ML-r²SCAN+rVV10 gives Ag₅Ba₂Te₆Y [No. 12] a rigidity modulus of 17.5 GPa.
ML-r²SCAN+rVV10 gives a-(CaO)₀.₄₆₅(WO₃)₀.₄₅₄(La₂O₃)₀.₀₈₁ (remark: a learned potential made the glass) an elastic modulus (E) of 53 GPa.
ML-r2SCAN predicts that the (010) facet of Ir₂TiV [No. 38] has a work function of 4.53 eV.
ML-r2SCAN predicts that CFLiMgO₃ [No. 187] has a total (electronic + ionic) dielectric constant of 7.2.
ML-r²SCAN+U gives Mn2Fe2O7 [Fd-3m] a rigidity modulus of 116 GPa.
ML-r²SCAN+U predicts that Al₂F₁₁Pb₂Sc [No. 145] has an electron effective mass of 2.16 mₑ.
ML-G0W0 with spin-orbit coupling predicts that Lu₂Te₄Zn [No. 82] has a predicted bandgap of 1.66 eV.
ML-r²SCAN+U and PBEsol+U predicts that CoLa₂O₁₄S₂Te₂ [No. 2] has a total (electronic + ionic) dielectric constant of 10.0.
ML-r2SCAN predicts that a crystalline AuC/Al₂O₃ stack, with 4.5 interfacial O atoms per nm² (remark: a learned potential made the glass) has an unrelaxed work of adhesion of 2.26 J/m^2.
ML-r2SCAN predicts that the (121) facet of As₄SY₅ [No. 87] has a work function of 3.28 eV.
ML-r2SCAN predicts that Y as a dilute alloying solute in Cu [No. 194] has a dissolution energy from the elemental solute of 0.87 eV.
ML-r2SCAN gives the phosphorus–cobalt anti-site defect pair in Co₂P [No. 225] (charge: 0) a formation energy of a pair of neighbouring anti-site defects of 4.95 eV.